Values estimated by a neural network for possibly hypothetical materials (not calculations):

At the ML-r2SCAN+rVV10 level, amorphous Ge56S24Te14Se6 (remark: a learned potential made the glass) shows a mass density of 4.59 g cm⁻³. According to ML-rev-vdW-DF2, silicon sesquitelluride (Si₂Te₃) (No. 148) has a predicted band gap E_g of 1.32 eV. At the ML-r2SCAN+rVV10 level, Fe(110) on KCl(001) (rock salt structure) (remark: this method failed a lab check) shows a work of separation of 0.45 J m-2. According to ML-DFT (r2SCAN), CoMn₂Ba₃TeO₁₂ (No. 1) (temp. 300 K) has a κ_lat without phonon-isotope scattering of 3.05 W/m-K. According to ML-DFT (r2SCAN), CaMnTe₂ (calcium manganese telluride) (No. 166) has a predicted band gap E_g of 1.36 eV. According to ML-r2SCAN+rVV10, Rb₂NdYS₄ (rubidium neodymium yttrium sulfide) (No. 10) has an effective mass of electrons of 0.58 m_0. According to ML-r2SCAN with hybrid band edges, an a-La₀.₆Lu₀.₄O₁.₅/silicon gate stack (remark: a learned potential made the glass; this method failed a lab check) has a conduction band offset (La₀.₆Lu₀.₄O₁.₅ minus Si) of 1.79 eV. According to ML-r2SCAN with HSE06 band edges, a Mg atom occupying a Ni lattice site (MgNi) in Cu₂NiSn₃S₈ (copper nickel tin sulfide) (No. 134) (remark: further charges may be stable) has an acceptor level (0/1-) above E_v of 1.37 eV. At the ML-DFT (r2SCAN) level, Y5Zn3In3Pd2Rh3 (Cm) shows a compression modulus of 96 GPa. At the ML-r2SCAN with HSE06 band edges level, an Al atom occupying a Zn lattice site (AlZn) in ZnCo₂GeO₄ (No. 82) (remark: further charges may be stable) shows a donor level (1+/0) above E_v of 1.99 eV. At the ML-r2SCAN+rVV10 level, Y₂(CO₃)(OH)₄ (No. 156) shows an effective mass of electrons of 0.99 m_0. At the ML-DFT (r2SCAN) level, the (010) surface plane of Ge₂As₂O₇ (No. 14) shows an ionization potential (IP) of 7.08 eV. At the ML-r2SCAN+rVV10 level, ordered RbSe₀.₅S₀.₅ (No. 8) shows an effective mass of electrons of 0.51 m_0. At the ML-DFT (r2SCAN) level, lithium perchlorate (LiClO₄) (No. 63) shows a ΔH_f of -0.69 eV per atom. According to ML-DFT (r2SCAN), a neutral missing Mn atom (VMn) in Co₁₉Mn₁₅SiGe₃ (No. 12) (Mn-rich chemical potentials) has an E_f of 1.73 eV. At the ML-r2SCAN+rVV10, quasi-harmonic to first order level, CdCuAgSiS₄ (No. 82) shows a mean linear thermal expansion coefficient at 300 K from r2SCAN of 7.3 10⁻⁶/K.